Machine-learning estimates, not calculations

surrogate r2SCAN+rVV10 predicts that R3m InSe(0001) on Pnma BaCu2S2(100) has a work of separation of 0.5 J/m².
surrogate r2SCAN+rVV10 gives a hexagonal BeO (11-20)/rhombohedral BaGeF6 (11-20) junction a work of separation of 0.4 J/m².
surrogate r2SCAN+rVV10 gives an orthorhombic Ni2Ge (100)/orthorhombic Au2O3 (010) junction (remark: this method failed a lab check: work of separation) a work of separation of 2.6 J/m².
surrogate r2SCAN+rVV10 predicts that a cubic Pd3Sn (111)/cubic MgCu2 (111) junction has a work of separation of 3.1 J/m².
surrogate r2SCAN+rVV10 gives Rh(111) on N-ended Ti3AlN(001) (antiperovskite structure) (remark: this method has passed no lab check, and failed one on pairs that react) a work of separation of 4.5 J/m².
surrogate r2SCAN+rVV10 predicts that a tetragonal Hf3Si2 (100)/cubic FeNi3 (100) junction has a work of separation of 4.4 J/m².
surrogate r2SCAN+rVV10 predicts that P-62m Pd2Si(11-21) on Fm-3m Pt(100) has a work of separation of 4 J/m².
surrogate r2SCAN+rVV10 gives a cubic Pd (111)/trigonal MgAl2C2 (10-11) junction (remark: this method failed a lab check: work of separation) a work of separation of 2.7 J/m².
surrogate r2SCAN+rVV10 predicts that P63/mmc Be(10-11) on Pm-3m Pd3Sn(110) has a work of separation of 3.8 J/m².
surrogate r2SCAN+rVV10 predicts that a cubic Au (111)/tetragonal Tb2O2Te (101) junction (remark: this method failed a lab check: work of separation) has a work of separation of 1.1 J/m².
surrogate r2SCAN+rVV10 gives an orthorhombic TaB (010)/cubic Li (110) junction a work of separation of 2.4 J/m².
surrogate r2SCAN+rVV10 predicts that an orthorhombic Ti9Se2 (100)/cubic Mo (100) junction has a work of separation of 5.4 J/m².
surrogate r2SCAN+rVV10 predicts that Pm-3m YbPd(111) on Fddd RuGa2(001) (remark: this method failed a lab check: work of separation) has a work of separation of 3.1 J/m².
surrogate r2SCAN+rVV10 predicts that a tetragonal TiAl (101)/cubic Rh (111) junction has a work of separation of 5.4 J/m².
surrogate r2SCAN+rVV10 predicts that P-3m1 Sc2C(0001) on P-3c1 Mg4Nb2O9(0001) (remark: this method failed a lab check: work of separation) has a work of separation of 2.4 J/m².
surrogate r2SCAN+rVV10 predicts that a rhombohedral Sr3V2O8 (01-12)/cubic AlP (110) junction has a work of separation of 1.5 J/m².